Rough figures, taken from calculations and perturbed at random

approximate HSE06 gives Sc on Si's site next to interstitial H in 4H-SiC (P63mc) a pair binding energy (n-type limit, E$_{F}$ = E$_{c}$, energy released on pairing) of 0.27 eV.